Machine-learning estimates, not calculations

Q: What does ML-r2SCAN+rVV10 give for hexagonal Ta5N6(0001) grown on cubic Ca(111)?
A: The interfacial work of separation is 2.12 J m-2.

Q: What does ML-r2SCAN+rVV10 give for hexagonal Mg(10-11) grown on orthorhombic AlGaN2(100) [wurtzite (11-20)] (remark: this method failed a lab check: work of separation)?
A: The interfacial work of separation is 1.82 J m-2.

Q: What does ML-r2SCAN+rVV10 give for Im-3m W(111) on F-43m AlAs(111)B (remark: this method failed a lab check: work of separation)?
A: The interfacial work of separation is 3.23 J m-2.

Q: What does ML-r2SCAN+rVV10 give for bcc Cr(100) grown on trigonal ZrTe2(0001)?
A: The interfacial work of separation is 1.04 J m-2.

Q: What does ML-r2SCAN+rVV10 give for P63/mmc Sr(10-10) on I4/mmm RbAgO(110) (remark: this method failed a lab check: work of separation)?
A: The interfacial work of separation is 0.75 J m-2.

Q: What does ML-r2SCAN+rVV10 give for Ti(0001) on Si3N4(0001) (α-silicon nitride structure) (remark: this method failed its lab check)?
A: The interfacial work of separation is 4.13 J m-2.

Task: estimate the ML-r2SCAN+rVV10 result for CdI2-type PdTe2(0001) grown on face-centered cubic Al(110).
Answer: interfacial work of separation 1.11 J m-2

Q: What does ML-r2SCAN+rVV10 give for body-centered cubic Na(110) grown on zircon-type ZrSiO4(110) (remark: this method failed a lab check: work of separation)?
A: The interfacial work of separation is 0.67 J m-2.

Task: estimate the ML-r2SCAN+rVV10 result for orthorhombic Ag3PS4(100) grown on cubic Ag2O(100).
Answer: interfacial work of separation 1.17 J m-2

Q: What does ML-r2SCAN+rVV10 give for cubic HoTl(111) grown on orthorhombic RuB2(001)?
A: The interfacial work of separation is 3.46 J m-2.

Task: estimate the ML-r2SCAN+rVV10 result for cubic ZrRu(110) grown on tetragonal Ni3P(100).
Answer: interfacial work of separation 3.93 J m-2

Task: estimate the ML-r2SCAN+rVV10 result for tetragonal Pd4S(001) grown on rhombohedral GeSb2Te4(0001) (remark: this method failed a lab check: work of separation).
Answer: interfacial work of separation 1.81 J m-2

Q: What does ML-r2SCAN+rVV10 give for cubic Li2AgSb(100) grown on orthorhombic BaCl2(100)?
A: The interfacial work of separation is 0.69 J m-2.

Task: estimate the ML-r2SCAN+rVV10 result for cubic ZrIr3(111) grown on hexagonal close-packed Os(10-11).
Answer: interfacial work of separation 6.17 J m-2

Task: estimate the ML-r2SCAN+rVV10 result for half-Heusler TmNiSb(100) grown on chalcopyrite CuAlTe2(001).
Answer: interfacial work of separation 1.85 J m-2

Task: estimate the ML-r2SCAN+rVV10 result for cubic YPt3(100) grown on cubic LuRh2(100).
Answer: interfacial work of separation 4.59 J m-2